Tl2ZnO2 (Ibam, No. 72) / ML-DFT (r2SCAN) / ε_∞ (r2SCAN): 7.04
Al0.65Si0.29Hf0.06O1.482N0.129 glass / ML-DFT (r2SCAN) (remark: a learned potential made the glass) / ε(0): 8.0
melt-quenched amorphous Si27.6Ta6.9O51.8N13.8 / ML-hybrid DFT (HSE06) (remark: a learned potential made the glass) / estimated band gap including tail states: 3.55 eV
Pt(111) on PbWO4(101) (scheelite structure) / ML-r2SCAN+rVV10 (remark: this method failed a lab check) / interfacial work of separation: 0.73 J m⁻²
melt-quenched amorphous Al-Ti-Hf-Zr-O (cation ratio Al:Ti:Hf:Zr = 70:17:9:4) / ML-r2SCAN with HSE06's shift (remark: a learned potential made the glass; this method failed a lab check) / estimated band gap energy by the Tauc method: 4.39 eV
Sr8Ca4Sb6Se2S (R-3m, No. 166) / ML-r2SCAN+rVV10 / formation enthalpy: -1.60 eV/atom
SrPr2Al2O7 (Cmmm, No. 65) / ML-hybrid DFT (HSE06) (remark: 4f levels left out) / estimated bandgap energy: 4.66 eV
Ru2O5 (310) surface (C2/c, No. 15) / ML-r2SCAN+rVV10 / surface energy σ: 1.39 J m⁻²
K/ZnS (001) interface / ML-DFT (r2SCAN) / areal energy density of the interface: -1.68 J m⁻²
monolayer ZrS2/Bi (01-12) / ML-r2SCAN+rVV10 / unrelaxed work of adhesion: 0.38 J m⁻²
TmMn13Zn8 (Pbcm, No. 57) / ML-DFT (r2SCAN) / formation enthalpy: -0.08 eV/atom
ordered Ca4PbSe3.75S1.25 (C2/m, No. 12) / ML-r2SCAN+rVV10 / formation enthalpy: -2.00 eV/atom